Estimates, from a fitted model

For each compound: ML-estimated band gap [eV]; ML-estimated volume per atom [Å³/atom]; ML-estimated linear thermal expansivity [10⁻⁶ K⁻¹]
Na<sub>4</sub>HfZn<sub>2</sub>Cl<sub>12</sub>: 5.1, 24.9, 28.2
In0.5Al0.5GaCuS3.5: 2.2, 20.2, 8.9
Tl<sub>2</sub>SBr<sub>6</sub>: 2.2, 30.8, 34.2
Cd<sub>0.1</sub>Cu<sub>0.9</sub>AlBr<sub>4</sub>: 4.2, 29.5, 19.8
GdNaS<sub>4</sub>Sn: 2.4, 24.6, 14.6
Sb<sub>0.1</sub>S<sub>0.9</sub>: 2.3, 25.7, 24.2
Tb<sub>4</sub>TiSe<sub>3.8</sub>S<sub>0.2</sub>O<sub>4</sub>: 0.30, 19.01, 12.4
Sr<sub>3</sub>Mn<sub>1.98</sub>Cr<sub>0.02</sub>O<sub>7</sub>: 1.4, 12.56, 11.9
SnPb<sub>2</sub>S<sub>4</sub>: 1.2, 25.2, 15.4
FeCoO<sub>3</sub>: 1.5, 9.50, 9.1
Ho<sub>0.15</sub>Y<sub>0.85</sub>PdSb [F-43m]: 0.21, 22.9, 12.0
Al<sub>2</sub>H<sub>4</sub>C<sub>2</sub>P<sub>2</sub>O<sub>9</sub>Cl<sub>2</sub>: 6.8, 13.32, 15.8
Zn0.1Sr0.9Se: 3.4, 29.3, 15.5
Sb<sub>2</sub>Te<sub>2.85</sub>Se<sub>0.15</sub>: 0.31, 31.8, 17.4
CeSF0.9Br0.1: 2.2, 19.46, 14.6
BaSrFe<sub>2</sub>O<sub>5</sub>: 2.0, 13.79, 11.5